Within ML-DFT (r2SCAN), YZn3 on AlGaN2(000-1) is found to have an energy per unit interface area of 0.70 J/m². bilayer Pt2AgSe4 was studied in ML-r2SCAN+rVV10 (remark: this method failed a lab check), where its W_sep equals 0.450 J/m². K on Mg's site in BaMg3(CO3)4 in R32 was studied in ML-hybrid DFT (HSE06) (remark: further charges may be stable), where its trap level Et − Ev (0/-1) equals 0.68 eV. Within ML-r2SCAN with HSE06's shift, amorphous 32.5Nb2O5·42.4SiO2·25.2TiO2 (remark: a learned potential made the glass; this method failed a lab check) is found to have an estimated band gap energy by the Tauc method of 4.34 eV. Within ML-DFT (r2SCAN), triclinic MoY6LaSi8O28 in No. 1 is found to have a modulus of elasticity in shear of 55 GPa. the AlAs–Al0.25Ga0.75As0.8125Sb0.1875 heterointerface, pseudomorphic on GaAs(110) was studied in ML-HSE06 with spin–orbit coupling (remark: this method failed a lab check), where its ΔEv (first layer relative to the second layer) equals -0.78 eV. The (10-10) surface of CaZnOS in P63mc was studied in ML-DFT (r2SCAN), where its surface formation energy equals 0.67 J/m². Within ML-DFT (r2SCAN), Hf2PdPt5 in Pbam is found to have a Drude plasma frequency of 2.17 eV. rhombohedral In4CrMnF9 in No. 166 was studied in ML-r2SCAN+U, where its estimated bandgap energy equals 0.74 eV. Within ML-r2SCAN+U, the (10-1) surface of monoclinic FeAlO5P in No. 14 (from the bulk band edges) is found to have an ionization potential of 6.51 eV. A vacant O site in monoclinic Si3CO4 in No. 15 was studied in ML-hybrid DFT (HSE06) (remark: further charges may be stable), where its trap level Et − Ev (+1/0) equals 1.70 eV. Within ML-hybrid DFT (HSE06), tetragonal Mn2CaO2 in No. 141 is found to have an ε(0) of 19.2.